Surrogate-model predictions

Within ML-predicted r2SCAN+rVV10, P-3m1 SrZn2P2(10-11) on Pmc21 AlGaN2(010) [wurtzite (10-10)] is found to have a work of separation of 1.14 J/m².

Within ML-predicted r2SCAN+rVV10, Pmn21 Cu2MgSiS4(010) on C2221 Y3TaO7(110) is found to have a work of separation of 0.88 J/m².